Estimated by a model fitted to DFT

{"formula": "TiAl(101) on a delafossite-type PdCoO2(01−11) substrate", "xc": "ML-estimated r2SCAN+rVV10", "remark": "this method has passed no lab check, and failed one on pairs that react", "work of separation [J/m²]": 4.59}
{"formula": "W(110) on a paratellurite-type TeO2(101) substrate", "xc": "ML-estimated r2SCAN+rVV10", "remark": "this method failed a lab check: a work of adhesion's change between two substrates", "work of separation [J/m²]": 2.91}
{"formula": "film of LuMg(100) on Pd3S(001)", "xc": "ML-estimated r2SCAN+rVV10", "work of separation [J/m²]": 4.74}
{"formula": "film of TaGe2(0001) on SrAu2O4(110)", "xc": "ML-estimated r2SCAN+rVV10", "remark": "this method failed a lab check: work of separation", "work of separation [J/m²]": 3.36}
{"formula": "film of Sr2NI(0001) on Pr2O2Te(101)", "xc": "ML-estimated r2SCAN+rVV10", "work of separation [J/m²]": 0.25}
{"formula": "film of HfC(100) on TbZn(110)", "xc": "ML-estimated r2SCAN+rVV10", "work of separation [J/m²]": 2.25}
{"formula": "film of YH2(111) on AgCd2GaS4(110)", "xc": "ML-estimated r2SCAN+rVV10", "remark": "this method failed a lab check: work of separation", "work of separation [J/m²]": 1.22}
{"formula": "film of Ti6O(0001) on ZnGeO3(0001)", "xc": "ML-estimated r2SCAN+rVV10", "remark": "this method failed a lab check: work of separation", "work of separation [J/m²]": 2.46}
{"formula": "film of Ir3Ge7(100) on Ni3P(100)", "xc": "ML-estimated r2SCAN+rVV10", "work of separation [J/m²]": 2.79}
{"formula": "film of Hf3Ge2(100) on WN(0001)", "xc": "ML-estimated r2SCAN+rVV10", "work of separation [J/m²]": 4.41}
{"formula": "film of MgCu2(111) on CaMg2As2(0001)", "xc": "ML-estimated r2SCAN+rVV10", "remark": "this method failed a lab check: work of separation", "work of separation [J/m²]": 1.44}
{"formula": "film of NbAu2(11-20) on BiOCl(001)", "xc": "ML-estimated r2SCAN+rVV10", "remark": "this method failed a lab check: work of separation", "work of separation [J/m²]": 0.67}
{"formula": "film of tetragonal MoO2(100) on PaIr3(100)", "xc": "ML-estimated r2SCAN+rVV10", "work of separation [J/m²]": 2.37}
{"formula": "film of FePt(101) on NiSb2(101)", "xc": "ML-estimated r2SCAN+rVV10", "work of separation [J/m²]": 2.06}
{"formula": "film of LaZn5(10-10) on SrO(100)", "xc": "ML-estimated r2SCAN+rVV10", "remark": "this method failed a lab check: work of separation", "work of separation [J/m²]": 0.92}
{"formula": "film of Ti2GaC(0001) on SiC2N4(111)", "xc": "ML-estimated r2SCAN+rVV10", "remark": "this method failed a lab check: work of separation", "work of separation [J/m²]": 2.56}
{"formula": "film of In(101) on YB6(110)", "xc": "ML-estimated r2SCAN+rVV10", "work of separation [J/m²]": 1.6}
{"formula": "film of Ag3Sn(001) on KHoS2(10-11)", "xc": "ML-estimated r2SCAN+rVV10", "remark": "this method failed a lab check: work of separation", "work of separation [J/m²]": 0.63}
{"formula": "film of KZnF3(110) on SnO2(110)", "xc": "ML-estimated r2SCAN+rVV10", "work of separation [J/m²]": 1.37}
{"formula": "film of NbP(103) on Nb2Se(100)", "xc": "ML-estimated r2SCAN+rVV10", "work of separation [J/m²]": 2.01}
{"formula": "film of WC(10-10) on Zr2Ni(110)", "xc": "ML-estimated r2SCAN+rVV10", "work of separation [J/m²]": 4.76}
{"formula": "Cmcm ScGe2(010) on P6/mmm LaGa2(10-12)", "xc": "ML-estimated r2SCAN+rVV10", "work of separation [J/m²]": 2.22}
{"formula": "Pb(001) on a TiSi2(010) (C49 type) substrate", "xc": "ML-estimated r2SCAN+rVV10", "remark": "this method has passed no lab check, and failed one on pairs that react", "work of separation [J/m²]": 1.3}
{"formula": "film of Zr5Te4(110) on Ti6Ge5(010)", "xc": "ML-estimated r2SCAN+rVV10", "work of separation [J/m²]": 1.37}
{"formula": "film of Cu(100) on PbI2(0001) [4H polytype]", "xc": "ML-estimated r2SCAN+rVV10", "remark": "this method failed a lab check: work of separation", "work of separation [J/m²]": 0.44}
{"formula": "film of Y3Ge5(001) on Ho(10-10)", "xc": "ML-estimated r2SCAN+rVV10", "work of separation [J/m²]": 2.59}
{"formula": "film of PtGe(011) on Ir3Si4(100)", "xc": "ML-estimated r2SCAN+rVV10", "work of separation [J/m²]": 3.1}
{"formula": "P-3m1 Ba3MgNb2O9(10-12) on P4/nmm BaHfN2(001)", "xc": "ML-estimated r2SCAN+rVV10", "work of separation [J/m²]": 0.67}
{"formula": "film of ScNi2(100) on PaN(100)", "xc": "ML-estimated r2SCAN+rVV10", "work of separation [J/m²]": 3.37}
{"formula": "P63/mmc Zr(10-11) on I4/mmm In(110)", "xc": "ML-estimated r2SCAN+rVV10", "work of separation [J/m²]": 2.67}
{"formula": "Pd(111) on an orthorhombic perovskite-type LaGaO3(120) substrate", "xc": "ML-estimated r2SCAN+rVV10", "remark": "this method failed a lab check: a work of adhesion's change between two substrates", "work of separation [J/m²]": 1.47}
{"formula": "film of CaHI(001) on AcOCl(001)", "xc": "ML-estimated r2SCAN+rVV10", "work of separation [J/m²]": 0.21}